Machine-learning estimates, not calculations

Crystal, Space group, Case, Method, Remark, Result
alpha-quartz SiO2, P3221, As on Si's site next to interstitial Li, ML-HSE, shallow levels aren't counted, (1+/0) donor level below the conduction band 4.93 eV
gallium nitride, -, titanium–phosphorus defect pair (Ti(Ga)–P(N)), ML-estimated HSE, shallow levels aren't counted, (1+/0) donor level below the conduction band 0.45 eV
zinc-blende silicon carbide, -, scandium–chlorine defect pair (Sc(C)–Cl(C)), surrogate HSE, shallow levels aren't counted, (1+/0) donor level below the conduction band 0.19 eV
monoclinic HfO2, P21/c, Sn on Hf's site next to interstitial Fe, ML-HSE, shallow levels aren't counted, (4+/3+) transition level below the conduction band 4.92 eV